Surrogate-model predictions

When I4/mmm Pa(110) on Pm-3m YbIn(111) is calculated with surrogate r2SCAN+rVV10, the W_sep is 2.45 J m⁻².
We ran surrogate r2SCAN+rVV10 on orthorhombic NbB(001)/orthorhombic Zr3AlN(021) and found that its W_sep is 4.35 J m⁻².
When B2 TiRe(100)/A15 Cr3Si(110) is calculated with surrogate r2SCAN+rVV10, the W_sep is 6.21 J m⁻².
When orthorhombic W2C(010)/α-Ta(111) is calculated with surrogate r2SCAN+rVV10, the W_sep is 6.01 J m⁻².
We ran surrogate r2SCAN+rVV10 on pyrochlore Bi2Ru2O7(110)/cubic TaN(100) and found that its W_sep is 3.42 J m⁻².
We ran surrogate r2SCAN+rVV10 on Pm-3m TmIn3(111) on P63/mmc InSe(0001) (remark: this method failed a lab check: work of separation) and found that its W_sep is 0.45 J m⁻².
When Pm-3m ZrRu(110) on P21/m HfS3(001) is calculated with surrogate r2SCAN+rVV10 (remark: this method failed a lab check: work of separation), the W_sep is 2.1 J m⁻².
When cubic CdSe(110)/rhombohedral NdAlO3(11-20) is calculated with surrogate r2SCAN+rVV10, the W_sep is 0.69 J m⁻².
When orthorhombic TlAgTe(001)/trigonal GaAsO4(0001) is calculated with surrogate r2SCAN+rVV10, the W_sep is 0.97 J m⁻².
When Fd-3m Lu2Ti2O7(100) on P63mc CdS(11-20) is calculated with surrogate r2SCAN+rVV10, the W_sep is 0.76 J m⁻².
When orthorhombic ScSi(010)/hexagonal ScB2(11-20) is calculated with surrogate r2SCAN+rVV10, the W_sep is 2.56 J m⁻².
When Pm-3m YbIn(100) on Pnna GeAsSe(001) is calculated with surrogate r2SCAN+rVV10 (remark: this method failed a lab check: work of separation), the W_sep is 1.79 J m⁻².
When cubic In2O3(100)/rhombohedral BaTiF6(10-10) is calculated with surrogate r2SCAN+rVV10, the W_sep is 0.97 J m⁻².
We ran surrogate r2SCAN+rVV10 on Fm-3m TiC(100) on P63/mmc BaNiO3(10-10) (remark: this method failed a lab check: work of separation) and found that its W_sep is 0.4 J m⁻².
We ran surrogate r2SCAN+rVV10 on P42/mnm MoO2(001) on Pm-3m Ba3SnO(100) and found that its W_sep is 1.66 J m⁻².
We ran surrogate r2SCAN+rVV10 on cubic GaN(110)/tetragonal Ga2Te5(101) and found that its W_sep is 0.68 J m⁻².
We ran surrogate r2SCAN+rVV10 on orthorhombic SrNbO3(100)/α-Al(110) and found that its W_sep is 1.89 J m⁻².
We ran surrogate r2SCAN+rVV10 on rhombohedral Sb2Te3(0001)/hexagonal MoTe2(0001) and found that its W_sep is 0.27 J m⁻².
We ran surrogate r2SCAN+rVV10 on hexagonal V2AlC(0001)/cubic LiCl(100) (remark: this method failed a lab check: work of separation) and found that its W_sep is 0.57 J m⁻².
When trigonal Ac2O3(0001)/cubic Rb2PbCl6(111) is calculated with surrogate r2SCAN+rVV10, the W_sep is 2.34 J m⁻².
We ran surrogate r2SCAN+rVV10 on Pm-3m HoRh(100) on I4/mmm La2BiO2(103) and found that its W_sep is 2.25 J m⁻².
We ran surrogate r2SCAN+rVV10 on orthorhombic Pd3Te2(110)/AlB2-type YSi2(11-20) and found that its W_sep is 2.14 J m⁻².
We ran surrogate r2SCAN+rVV10 on hexagonal Tb(10-10)/B2 VTc(100) and found that its W_sep is 4.09 J m⁻².
We ran surrogate r2SCAN+rVV10 on P3121 AlPO4(10-10) on C2/c Nb2O5(100) and found that its W_sep is 1.13 J m⁻².
We ran surrogate r2SCAN+rVV10 on cubic CaF2(110)/monoclinic Sr2B2O5(001) and found that its W_sep is 1.59 J m⁻².
We ran surrogate r2SCAN+rVV10 on Pnma NiSi(001) on Cmce Ga(111) and found that its W_sep is 2.11 J m⁻².
We ran surrogate r2SCAN+rVV10 on Ti-terminated orthorhombic perovskite-type CaTiO3(010) covered by Ni(001) (remark: this method failed a lab check: a work of adhesion's change between two substrates) and found that its W_sep is 1.79 J m⁻².
We ran surrogate r2SCAN+rVV10 on CsCl-type NdZn(111)/cubic HfRu(111) and found that its W_sep is 3.59 J m⁻².
We ran surrogate r2SCAN+rVV10 on hexagonal Co(0001)/cubic YH2(111) and found that its W_sep is 2.4 J m⁻².
When orthorhombic SrSn(010)/triclinic Ca2V2O7(001) is calculated with surrogate r2SCAN+rVV10 (remark: this method failed a lab check: work of separation), the W_sep is 1.19 J m⁻².
We ran surrogate r2SCAN+rVV10 on TaN(10-10) (P-62m)/brownmillerite-type Ca2Al2O5(010) (remark: this method failed a lab check: work of separation) and found that its W_sep is 2.83 J m⁻².
When P6/mmm BaAg5(0001) on P-31c Ti6O(0001) is calculated with surrogate r2SCAN+rVV10, the W_sep is 3.1 J m⁻².